Estimated by a model fitted to DFT

| Formula | Case | Method | Remark | Result |
|---|---|---|---|---|
| bixbyite Sc2O3 | Sr substituting Sc and migrating via a Sc vacancy with charge -4 | ML-HSE06 | - | energy barrier for diffusion (excluding formation) 2.68 eV |
| monoclinic ZrO2 | Ga-on-Zr substitution adjacent to substitutional W on the Zr site | estimated HSE06 | shallow levels aren't counted | ε(+2/+1) above the valence band maximum 0.41 eV |